Machine-learning estimates for known or invented materials:

We ran ML-DFT (r2SCAN) on an amorphous SiO2–HfO2 dielectric stack incorporating a layer of Ta–Tl–O with cation fractions of 50% Ta and 50% Tl (remark: a learned potential made the glass; this method failed a lab check; the HfO2 is largely crystalline) and found that its shift in threshold voltage is -0.667 V.
We ran an ML model of a learned potential on a-Si23Se9S68 and found that its ρ_mass is 1.91 g cm⁻³.
We ran ML-r2SCAN+U on Hf1 O4 V1 [Cmmm, No. 65] (calculated at 300 K) and found that its monoisotopic lattice thermal conductivity is 10.9 W/(m K).
When the interface between Yb3Si5 and ZnS(001) is calculated with ML-DFT (r2SCAN), the interfacial energy σ is -0.47 J/m2.
We ran ML-DFT (r2SCAN) on Ca1 Eu1 F6 Rb2 [I4/m, No. 87] and found that its estimated band gap is 0.47 eV.
We ran ML-DFT (r2SCAN) on dilute-limit S incorporation in elemental iron [Im-3m, No. 229] and found that its heat of solution with respect to the pure elemental solute is 0.64 eV.
We ran ML-DFT (r2SCAN) on Ag2 Mg3 O4 [P2/m, No. 10] and found that its heat of formation is -2.01 eV/atom.
When P2 Re2 Si1 [Pbcn, No. 60] is calculated with ML-DFT (r2SCAN), the K_0 is 233 GPa.
We ran ML-DFT (r2SCAN) on Bi3 Ta1 [C2/m, No. 12] and found that its heat of formation is 0.08 eV/atom.
We ran ML-HSE06 with spin–orbit coupling on an InAsP (P content 18.75%)/InAlAs (In content 68.75%) heterostructure, (001) orientation, at the in-plane lattice constant of GaAs (remark: this method failed a lab check) and found that its band offset CBM(In0.6875Al0.3125As) − CBM(InAs0.8125P0.1875) is 0.39 eV.
We ran ML-r2SCAN+rVV10 on LiRu [P63/mmc] and found that its heat of formation is 0.13 eV/atom.
We ran ML-r2SCAN+rVV10, quasi-harmonic to first order on trisodium arsenide [Fm-3m, No. 225] and found that its average linear CTE at room temperature (r2SCAN) is 39.3 ppm/K.
When Nb2 Pd3 S8(100) surface [Pbam, No. 55] is calculated with ML-DFT (r2SCAN), the E_vac − E_VBM is 5.78 eV.
When Ba0.5Ca0.5HfO3/Ba0.5Pb0.5SnO3 on SrZrO3(001) is calculated with an ML model of a dielectric-dependent hybrid with spin–orbit coupling (remark: this method failed a lab check), the band offset CBM(Ba0.5Pb0.5SnO3) − CBM(Ba0.5Ca0.5HfO3) is -2.67 eV.
We ran ML-r2SCAN+rVV10 with HSE06 band edges on the ScSb(100)/Si(111) interface (remark: this method failed a lab check) and found that its electron barrier height is 0.47 eV.
We ran ML-r2SCAN+rVV10 on Au1 K3 Na2 P2(10-11) surface [P63/mmc, No. 194] and found that its E_vac − E_VBM is 1.88 eV.